Predictions of a model fitted to DFT for materials that may not exist.

We ran ML-r²SCAN on ordered CaCu2Sn0.5Ge1.5 (P-4m2) and found that its reflectivity at 450 nm is 36 %.

When Bi2InSr2 (P6_3/mmc) is calculated with ML-r2SCAN+rVV10, the reflectivity at 450 nm is 44 %.